Rough figures, taken from calculations and perturbed at random

Compound	Symmetry	Case	Functional	Remark	Result
monoclinic HfO2	-	Y at a site normally held by Hf adjacent to a single Mg atom replacing Hf	approximate HSE06	-	location of ε(0/-1) above the valence band edge 1.24 eV
silicon	-	B_Si substitutional defect paired with Ge substituting for Si at nearest-neighbour distance	approximate HSE06	-	E_B (neutral) 0.19 eV
zinc-blende SiC	-	O on C's site next to O on C's site	approximate HSE06	-	binding energy (positive if they attract) (O_C(+2) + O_C(+2) → O_C–O_C(+4)) -1.32 eV
HfZrO4	Pc	Sr on the Hf site, an ordered alloy	approximate HSE06	the host may rearrange around Sr_Hf(+2); the host may rearrange around Sr_Hf(+1)	transition level above valence band (+2/+1) 0.5 eV
wurtzite GaN	P63mc	P_N-V_Ga pair	approximate HSE06	P_N–v_Ga can rearrange into a lower defect	transition level above valence band (-1/-2) 2.6 eV
α-Al2O3	-	1NN complex of the Zn-on-Al substitution with Zr substituting for Al	approximate HSE06	-	defect-pair binding energy for Zn_Al(-1) + Zr_Al(0) → Zn_Al–Zr_Al(-1) -0.07 eV
wurtzite AlN	P63mc	Ge on Al's site next to Mg on Al's site	approximate HSE06	-	binding energy, neutral complex from neutral partners 5 eV
β-Ga2O3	-	1NN complex of the Ga vacancy with one In atom in place of a host Ga atom	approximate HSE06	In_Ga–v_Ga(-3) may not be converged; In_Ga–v_Ga can rearrange into a lower defect; v_Ga can rearrange into a lower defect	binding energy (positive if they attract) (Fermi level at the conduction band's bottom) 0.27 eV
monoclinic ZrO2	-	C on interstitial sites with charge +4	approximate r2SCAN	-	migration barrier (along [0 0 1]) 0.63 eV
ZnTe	F-43m	+1 state of Ta in interstitial configuration, zinc-blende, unpaired electrons: 2	approximate r2SCAN	The search reached its limit of time before it had tried every likely hop, so a lower path is likelier than usual	migration enthalpy (in all three dimensions) 0.96 eV
rhombohedral LaAlO3	-	P(i) in charge state -1	approximate r2SCAN	r2SCAN's barrier changed by -0.32 eV from the smaller supercell to the larger, so it may not be converged in the cell's size	migration barrier (in all three dimensions) 1.18 eV
c-BN	-	complex of Mg replacing a B atom and a vacancy on the B site	approximate HSE06	Mg_B–v_B can rearrange into a lower defect	ε(-2/-3) above the valence band maximum 3.09 eV
Co	P63/mmc	C interstitial, hcp	approximate r2SCAN	-	migration barrier (within the (0 0 1) plane) 1.49 eV
C	Fd-3m	P_C-V_C complex	approximate HSE06	-	transition level above valence band (0/-1) 0.78 eV
crystalline InGaZnO4, with Ga and Zn ordered in rows	-	nearest-neighbor pair of Sn on the In site and substitutional Si on the Ga sublattice	approximate HSE06	-	binding energy of the neutral pair -0.26 eV